Rough figures, taken from calculations and perturbed at random

compound	space group	case	functional	remark	result
ZnTe	F-43m	+2 state of interstitially diffusing Mg, zinc-blende	approximate r2SCAN	-	hopping barrier for long-range diffusion (in all three dimensions) 0.54 eV
Hf0.5Zr0.5O2 in hafnia's polar orthorhombic form, with Hf and Zr in alternate (001) planes	-	complex of a Sc_Hf substitution and Ta in place of one Hf atom	approximate HSE06	some electrons of Sc_Hf–Ta_Hf(-4) may be the host's own; some electrons of Ta_Hf(-3) may be the host's own	binding energy associated with Sc_Hf(-1) + Ta_Hf(-3) → Sc_Hf–Ta_Hf(-4) 0.14 eV
rutile TiO2	P42/mnm	V_Ti-H_i complex	approximate HSE06	sensitive to the host's soft mode; the host may rearrange around v_Ti–H_i(+1); the host may rearrange around v_Ti(0)	charge-conserving binding energy for v_Ti(0) + H_i(+1) → v_Ti–H_i(+1) 0.68 eV
CaF2	-	+4 state of the Zr interstitial, fluorite-type	approximate r2SCAN	2 of the search's elastic bands or relaxations gave no result, which could hide a lower path; In r2SCAN a form with the displaced host atom further from the guest, or the host further rearranged, lies up to 0.8 eV below the lowest compact form; The r2SCAN search in 324 sites also met a path whose top is at only about 2.4 eV; The lowest form's or the saddle's largest moves, in the smaller cell and then in HSE06, add up to over 0.8 Å, so HSE06's value is less sure	activation energy for migration (in all three dimensions) 2.82 eV
monoclinic HfO2	-	Sr occupying one Hf site and Sn at a site normally held by Hf side by side	approximate HSE06	-	binding energy (positive if they attract) (Sn_Hf(0) + Sr_Hf(-2) → Sn_Hf–Sr_Hf(-2)) 0.35 eV
β-Si3N4	P63/m	B replacing a Si atom next to Si replacing a N atom	approximate HSE06	B_Si–Si_N(0) can rearrange into a lower defect; B_Si–Si_N can rearrange into a lower defect	thermodynamic +1/0 level above the valence band 1.74 eV
3C-SiC	-	complex of boron on the carbon site and boron in place of one carbon atom	approximate HSE06	-	binding energy in the neutral charge state 0.88 eV
Si-I	-	Al_Si substitution paired with a Se atom occupying a Si site	approximate HSE06	-	E_B (neutral) 1.81 eV